Sc2ZrRh3Zn3 [Amm2] by ML-r2SCAN → optical reflectivity R at 450 nm 52 %
Al₇GeIrO₈ [F4̄3m] by ML-r2SCAN → average phonon frequency ⟨ω⟩ 426 cm⁻¹
HfSc2CdAg2Se3S4 [P21/m] by ML-r2SCAN → electron polaron effective mass 1.3 m_0
magnesium tin sulfide Mg₆Sn₂S [Fm3̄m] by ML-r2SCAN → shear wave velocity 2.6 km s⁻¹
rubidium silver indium chloride Rb₂AgInCl₆ [Fm3̄m] by ML-r2SCAN+rVV10 shifted to the HSE06 gap → index of refraction n for 589 nm light 1.8
rubidium sodium tin sulfide Rb₂Na₆SnS₁₁ [Ibam] by ML-r2SCAN+rVV10 → frequency of the uppermost LO branch as q → 0 447 cm⁻¹
lithium nickel silicide Li₂NiSi [P4₂/mmc] by ML-r2SCAN → volume 12 A^3/atom
manganese aluminum boride Mn₆Al₂B [P6̄2m] by ML-r2SCAN → log-log slope of magnetic moment versus volume 0.8
Cs₂K₉Cr₃MoF₂₅ [P3m1] by ML-r2SCAN+U → effective hole mass for density of states calculations 22 m_0
FrSbCoCl₆ [C2] by ML-r2SCAN+U+rVV10 → spacing of the two lowest conduction bands in the spin channel of the CBM 0.5 eV
ordered In₀.₅Al₀.₅AsO₄ [P3̄m1] by ML-r2SCAN shifted to the HSE06 gap with spin–orbit coupling → refractive index at 589 nm (E ⊥ c) 1.8
Mg2ScTaO6 [I4/m] by ML-r2SCAN shifted to the HSE06 gap → refractive index at 589 nm (E ⊥ c) 2.0